Er₅Ni₂Pt₂ (C2/m), (201) facet
functional: ML-r²SCAN
WF: 3.1 eV

Mn₄NiRh₂Ga (I4̄m2), (116) facet
functional: ML-r²SCAN
WF: 4.4 eV

NbTe₂ (Pa3̄), (221) facet
functional: ML-r²SCAN
WF: 4.8 eV

RbHf₃Te₃ (P6₃/m), (101̄1) facet
functional: ML-r2SCAN+rVV10
WF: 3.4 eV